Estimates from a network trained on simulations for materials that may not exist (not simulated directly):

When the In0.125Al0.3125Ga0.5625As/AlP0.4375As0.5625 heterojunction grown on Si(110) is calculated with ML-HSE06 with spin–orbit coupling (remark: this method failed a lab check), the conduction band offset (AlAs0.5625P0.4375 relative to In0.125Al0.3125Ga0.5625As) is -0.23 eV.

We ran ML-HSE06 with spin–orbit coupling on GaAs0.5625Sb0.4375/In0.8125Al0.1875As0.5Sb0.5 on InAs(110) (remark: this method failed a lab check) and found that its conduction band offset (In0.8125Al0.1875As0.5Sb0.5 relative to GaAs0.5625Sb0.4375) is 0.32 eV.

When the In0.0625Al0.5625Ga0.375As/In0.9375Ga0.0625As0.25P0.75 heterojunction grown on InP(001) is calculated with ML-HSE06 with spin–orbit coupling (remark: this method failed a lab check), the conduction band offset (In0.9375Ga0.0625As0.25P0.75 relative to In0.0625Al0.5625Ga0.375As) is -0.55 eV.

We ran ML-HSE06 with spin–orbit coupling on the Al0.3125Ga0.6875As0.75Sb0.25/InP0.1875As0.8125 heterojunction grown on InP(001) (remark: this method failed a lab check) and found that its conduction band offset (InAs0.8125P0.1875 relative to Al0.3125Ga0.6875As0.75Sb0.25) is -0.65 eV.

When the In0.125Al0.6875Ga0.1875N/Zn0.875Mg0.125O heterojunction grown on GaN(10−10) is calculated with ML-HSE06 with spin–orbit coupling (remark: this method failed a lab check), the conduction band offset (Mg0.125Zn0.875O relative to In0.125Al0.6875Ga0.1875N) is -0.54 eV.

We ran ML-HSE06 with spin–orbit coupling on the AlSb0.125P0.875/Ga0.4375Al0.5625As heterojunction grown on In0.25Ga0.75As(001) (remark: this method failed a lab check) and found that its conduction band offset (Al0.5625Ga0.4375As relative to AlP0.875Sb0.125) is 0.57 eV.

We ran ML-HSE06 with spin–orbit coupling on the Al0.4375In0.5625P/Ge heterojunction grown on GaAs(110) (remark: this method failed a lab check) and found that its conduction band offset (Ge relative to In0.5625Al0.4375P) is -0.15 eV.

We ran ML-HSE06 with spin–orbit coupling on InAs/Cd0.0625Mg0.9375S on Ge(110) (remark: this method failed a lab check) and found that its conduction band offset (Cd0.0625Mg0.9375S relative to InAs) is 1.08 eV.

We ran ML-HSE06 with spin–orbit coupling on the In0.75Al0.25As0.75Sb0.25/Cd0.5625Hg0.4375Se heterojunction grown on GaSb(110) (remark: this method failed a lab check) and found that its conduction band offset (Hg0.4375Cd0.5625Se relative to In0.75Al0.25As0.75Sb0.25) is -0.49 eV.

When the Ge0.125Si0.875/Ge heterojunction grown on GaAs(001) is calculated with ML-HSE06 with spin–orbit coupling (remark: this method failed a lab check), the conduction band offset (Ge relative to Si0.875Ge0.125) is 0.62 eV.

When the Ga0.6875In0.3125N/In0.3125Al0.625Ga0.0625N heterojunction grown on Cd0.25Zn0.75O(10−10) is calculated with ML-HSE06 with spin–orbit coupling (remark: this method failed a lab check), the conduction band offset (In0.3125Al0.625Ga0.0625N relative to In0.3125Ga0.6875N) is 0.55 eV.

We ran ML-HSE06 with spin–orbit coupling on the Al0.4375In0.5625As/Ga0.6875In0.3125As heterojunction grown on In0.5Al0.5As(110) (remark: this method failed a lab check) and found that its conduction band offset (In0.3125Ga0.6875As relative to In0.5625Al0.4375As) is -0.49 eV.

We ran ML-HSE06 with spin–orbit coupling on In0.5Ga0.5As0.875P0.125/Si0.65625Ge0.34375 on GaAs(001) (remark: this method failed a lab check) and found that its conduction band offset (Si0.65625Ge0.34375 relative to In0.5Ga0.5As0.875P0.125) is -0.06 eV.

We ran ML-HSE06 with spin–orbit coupling on the Ga0.6875Al0.3125Sb/AlSb0.1875As0.8125 heterojunction grown on InP(001) (remark: this method failed a lab check) and found that its conduction band offset (AlAs0.8125Sb0.1875 relative to Al0.3125Ga0.6875Sb) is -0.31 eV.

When the GaP0.1875As0.8125/Ga0.5Al0.5As heterojunction grown on InAs(001) is calculated with ML-HSE06 with spin–orbit coupling (remark: this method failed a lab check), the conduction band offset (Al0.5Ga0.5As relative to GaAs0.8125P0.1875) is 0.44 eV.

When the Ge0.3125Si0.6875/Si0.0625Ge0.90625Sn0.03125 heterojunction grown on Ge(110) is calculated with ML-HSE06 with spin–orbit coupling (remark: this method failed a lab check), the conduction band offset (Si0.0625Ge0.90625Sn0.03125 relative to Si0.6875Ge0.3125) is 0.23 eV.

We ran ML-HSE06 with spin–orbit coupling on In0.4375Al0.5625As/In0.25Al0.25Ga0.5As0.9375Sb0.0625 on AlAs0.875Sb0.125(001) (remark: this method failed a lab check) and found that its conduction band offset (In0.25Al0.25Ga0.5As0.9375Sb0.0625 relative to In0.4375Al0.5625As) is -0.22 eV.

When the GaSb0.375As0.625/Al0.25Ga0.75As0.125Sb0.875 heterojunction grown on InP(001) is calculated with ML-HSE06 with spin–orbit coupling (remark: this method failed a lab check), the conduction band offset (Al0.25Ga0.75As0.125Sb0.875 relative to GaAs0.625Sb0.375) is 0.55 eV.

We ran ML-HSE06 with spin–orbit coupling on the Hg0.6875Zn0.3125Se0.75Te0.25/Ga0.875In0.125Sb heterojunction grown on ZnTe(110) (remark: this method failed a lab check) and found that its conduction band offset (In0.125Ga0.875Sb relative to Hg0.6875Zn0.3125Se0.75Te0.25) is 0.98 eV.

We ran ML-HSE06 with spin–orbit coupling on the In0.5Ga0.5As0.9375P0.0625/GaP0.1875As0.8125 heterojunction grown on AlAs(001) (remark: this method failed a lab check) and found that its conduction band offset (GaAs0.8125P0.1875 relative to In0.5Ga0.5As0.9375P0.0625) is 0.41 eV.

When In0.75Al0.25As/MgS0.25Se0.75 on InP(001) is calculated with ML-HSE06 with spin–orbit coupling (remark: this method failed a lab check), the conduction band offset (MgS0.25Se0.75 relative to In0.75Al0.25As) is 0.83 eV.

When the Ga0.5625In0.4375As/Ga0.1875Al0.8125As heterojunction grown on GaAs(001) is calculated with ML-HSE06 with spin–orbit coupling (remark: this method failed a lab check), the conduction band offset (Al0.8125Ga0.1875As relative to In0.4375Ga0.5625As) is 0.55 eV.

When Hg0.6875Zn0.3125Te/CdTe on CdTe(001) is calculated with ML-HSE06 with spin–orbit coupling (remark: this method failed a lab check), the conduction band offset (CdTe relative to Hg0.6875Zn0.3125Te) is 0.72 eV.

When InP/Hg0.5Zn0.5S0.3125Se0.6875 on ZnSe(110) is calculated with ML-HSE06 with spin–orbit coupling (remark: this method failed a lab check), the conduction band offset (Hg0.5Zn0.5S0.3125Se0.6875 relative to InP) is -0.61 eV.